Estimated by a model fitted to DFT

## orthorhombic SrZrO<sub>3</sub> (001)/cubic ScF<sub>3</sub> (110)
ML-r2SCAN+rVV10 results
work of separation: 2.29 J/m²

## cubic TaIr<sub>3</sub> (100)/cubic SrZrO<sub>3</sub> (100)
ML-r2SCAN+rVV10 results
remark: this method failed a lab check: work of separation
work of separation: 2.17 J/m²

## P42/mnm MoO2(100) on I4/mmm SnF4(001)
ML-r2SCAN+rVV10 results
remark: this method failed a lab check: work of separation
work of separation: 0.23 J/m²

## tetragonal PtS (001)/tetragonal MnF<sub>2</sub> (100)
ML-r2SCAN+rVV10 results
work of separation: 0.46 J/m²

## hexagonal Pt<sub>2</sub>Ge (11-21)/hexagonal Cr<sub>2</sub>AlC (0001)
ML-r2SCAN+rVV10 results
work of separation: 4.38 J/m²

## P63/mmc La(0001) on P63/mmc Ta2GaC(0001)
ML-r2SCAN+rVV10 results
work of separation: 3.24 J/m²

## tetragonal Sn (101)/cubic LuPd (110)
ML-r2SCAN+rVV10 results
work of separation: 2.1 J/m²

## CaTiO<sub>3</sub> (001) covered by Au (001)
ML-r2SCAN+rVV10 results
remark: this method failed a lab check: a work of adhesion's change between two substrates
work of separation: 0.77 J/m²

## Pm-3m RuAl(100) on Pnma CoB(110)
ML-r2SCAN+rVV10 results
work of separation: 5.66 J/m²

## cubic TlBr (100)/tetragonal Si<sub>3</sub>Ge (210) [diamond structure (310)]
ML-r2SCAN+rVV10 results
work of separation: 0.6 J/m²

## orthorhombic MoO<sub>3</sub> (100)/monoclinic HfS<sub>3</sub> (001)
ML-r2SCAN+rVV10 results
work of separation: 0.24 J/m²

## hexagonal Pd<sub>2</sub>Si (11-21)/cubic Pb (100)
ML-r2SCAN+rVV10 results
work of separation: 1.54 J/m²